Estimated by a model fitted to DFT

crystal & functional & remark & result \\
\hline
P213 RhSi(100) on I4/mcm Hf2Si(001) & estimated r2SCAN+rVV10 & - & work per unit area to separate the interface into two free surfaces 4.4 J m-2 \\
Cmmm Nb5B6(010) on Pm-3m MgPd(110) & estimated r2SCAN+rVV10 & - & work per unit area to separate the interface into two free surfaces 3.1 J m-2 \\
Zr(0001)/LaB6(111) (calcium hexaboride type) interface & estimated r2SCAN+rVV10 & this method has passed no lab check, and failed one on pairs that react & reversible work per unit area to separate the interface into two free surfaces 3 J m-2 \\
Ca2PI(10-14)/B6P(10-11) interface & estimated r2SCAN+rVV10 & - & work per unit area to separate the interface into two free surfaces 1.4 J m-2 \\
Pbcn W2C(010) on P-421m BaTe3(100) & estimated r2SCAN+rVV10 & this method failed a lab check: work of separation & work per unit area to separate the interface into two free surfaces 2.5 J m-2 \\
Mo2N(001)/Ir3Si4(100) interface & estimated r2SCAN+rVV10 & - & work per unit area to separate the interface into two free surfaces 3 J m-2 \\
HgPo(110)/Ba2ZrO4(001) interface & estimated r2SCAN+rVV10 & this method failed a lab check: work of separation & work per unit area to separate the interface into two free surfaces 0.6 J m-2 \\
Zr3Te(101)/Sr2In2O5(100) interface & estimated r2SCAN+rVV10 & this method failed a lab check: work of separation & work per unit area to separate the interface into two free surfaces 4.7 J m-2 \\